Output of a DFT surrogate for possibly hypothetical materials.

- C30H18Ga4 (space group P-1): ML-r2SCAN+rVV10 CBM effective mass 2.2 m_e
- rhombohedral Ga<sub>2</sub>CrVO<sub>6</sub> (space group R3): ML-r2SCAN+U CBM effective mass 9 m_e
- triclinic Hg<sub>3</sub>Re<sub>8</sub>Se<sub>16</sub> (space group P-1): ML-r2SCAN+rVV10 CBM effective mass 1.2 m_e
- NaSn2F5 (space group P42/nbc): ML-r2SCAN CBM effective mass 0.8 m_e
- monoclinic C<sub>14</sub>La<sub>8</sub>Te<sub>2</sub> (space group P2<sub>1</sub>/c): ML-r2SCAN+rVV10 CBM effective mass 0.9 m_e
- rhombohedral CsLi<sub>6</sub>TaO<sub>6</sub> (space group R-3m): ML-r2SCAN CBM effective mass 2.5 m_e
- monoclinic Ag<sub>2</sub>CdSiSe<sub>4</sub> (space group P2<sub>1</sub>/m): ML-r2SCAN+rVV10 CBM effective mass 0.16 m_e
- Sr3Mg3VCd9I32 (space group P-1): ML-r2SCAN+U+rVV10 CBM effective mass 0.5 m_e